{"compound": "ZrGeO4(001)/Ca4As2O(001) interface", "method": "ML-r²SCAN+rVV10", "remark": "this method failed a lab check", "work of separation W_sep [J m⁻²]": 0.9}
{"compound": "P42/mnm CrO2(100) on Pm-3m HfIr3(110)", "method": "ML-r²SCAN+rVV10", "remark": "this method failed a lab check", "work of separation W_sep [J m⁻²]": 3.2}
{"compound": "Pm-3n Nb3Au(100) on Pm-3m FeCo3(100)", "method": "ML-r²SCAN+rVV10", "remark": "this method failed a lab check", "work of separation W_sep [J m⁻²]": 4.7}
{"compound": "Im-3m Na(110) on P21/m Bi2In4S9(001)", "method": "ML-r²SCAN+rVV10", "remark": "this method failed a lab check", "work of separation W_sep [J m⁻²]": 1.2}
{"compound": "ZnAl2S4(111)/Pd2Si(11-21) interface", "method": "ML-r²SCAN+rVV10", "remark": "this method failed a lab check", "work of separation W_sep [J m⁻²]": 1.5}
{"compound": "Nb5Te4(110)/BaO2(001) interface", "method": "ML-r²SCAN+rVV10", "remark": "this method failed a lab check", "work of separation W_sep [J m⁻²]": 0.8}
{"compound": "LaScO3(100)/CuGaS2(110) interface, coincidence cell 2", "method": "ML-r²SCAN+rVV10", "remark": "this method failed a lab check", "work of separation W_sep [J m⁻²]": 1.2}
{"compound": "Al(110)/ZnIn2Se4(100) interface", "method": "ML-r²SCAN+rVV10", "remark": "this method failed a lab check", "work of separation W_sep [J m⁻²]": 0.8}
{"compound": "P-31m Ta2N(10-10) on Fd-3m HfMo2(110)", "method": "ML-r²SCAN+rVV10", "remark": "this method failed a lab check", "work of separation W_sep [J m⁻²]": 4.9}
{"compound": "V2AlC(0001)/Cu3VS4(110) interface", "method": "ML-r²SCAN+rVV10", "remark": "this method failed a lab check", "work of separation W_sep [J m⁻²]": 2.9}
{"compound": "V3Ge(111)/PbSe(111) interface", "method": "ML-r²SCAN+rVV10", "remark": "this method failed a lab check", "work of separation W_sep [J m⁻²]": 2.4}
{"compound": "TaN(10-11) (P-6m2)/V2GaC(0001) interface", "method": "ML-r²SCAN+rVV10", "remark": "this method failed a lab check", "work of separation W_sep [J m⁻²]": 5.0}
{"compound": "BaTiF6(01-12)/Ag2SO4(001) interface", "method": "ML-r²SCAN+rVV10", "remark": "this method failed a lab check", "work of separation W_sep [J m⁻²]": 0.5}
{"compound": "Nb5Te4(100)/LiCl(100) interface, coincidence cell 2", "method": "ML-r²SCAN+rVV10", "remark": "this method failed a lab check", "work of separation W_sep [J m⁻²]": 0.1}
{"compound": "VH2(110)/RbLaS2(0001) interface", "method": "ML-r²SCAN+rVV10", "remark": "this method failed a lab check", "work of separation W_sep [J m⁻²]": 0.2}
{"compound": "VN(100)/InP(110) interface", "method": "ML-r²SCAN+rVV10", "remark": "this method failed a lab check", "work of separation W_sep [J m⁻²]": 0.7}